compound; symmetry; system; method; result
Sn3Te4(01-111) slab; R-3m; -; ML-DFT (r2SCAN); ΔE_O* (r2SCAN) 1.12 eV
LaIrSi(0 0 1) slab; P4/nmm; -; an ML model of the study of adsorption in HSE06+D4 (starting from r2SCAN's structures); ΔE_H* (HSE06+D4) -0.35 eV
Y6PdTe2(0001) slab; P-62m; -; ML-RPBE; RPBE adsorption energy of N -2.85 eV
RaPa4O10(1 1 0) slab; I4/mmm; -; ML-DFT (r2SCAN); adsorption energy of OH calculated with the r²SCAN functional -1.94 eV
ScCu3(1 1 1) slab; Pm-3m; -; ML-RPBE; RPBE adsorption energy of O -1.40 eV
YThScAu2CN(0 1 0) slab; Amm2; -; ML-BEEF-vdW, on RPBE's structures; E_ads of CO (BEEF-vdW) -1.27 eV
La2CuTe(0 1 0) slab; Cmcm; -; an ML model of the study of adsorption in HSE06 (starting from r2SCAN's structures); hydrogen adsorption energy calculated with the HSE06 hybrid functional -0.57 eV
CaPtIr2O6; Cmmm; (151) surface; ML-RPBE; ΔE_ads(OH) at the RPBE level -0.20 eV
ZnAl5(0 1 0) slab; Cmmm; -; ML-DFT (r2SCAN); ΔE_H* (r2SCAN) 0.04 eV
SmPd3Ge(1 1 1) slab; P4mm; -; an ML model of the study of adsorption in HSE06 (starting from r2SCAN+rVV10's structures); sulfur adsorption energy calculated with the HSE06 hybrid functional -1.64 eV
BaAgSi2; Cmcm; (131) surface; ML-BEEF-vdW, on RPBE's structures; energy of adsorption E_ad of carbon at the BEEF-vdW level 2.90 eV
NaCr3O8; C2/m; (001) surface; an ML model of the study of adsorption in HSE06 (starting from r2SCAN's structures); hydrogen adsorption energy calculated with the HSE06 hybrid functional -0.59 eV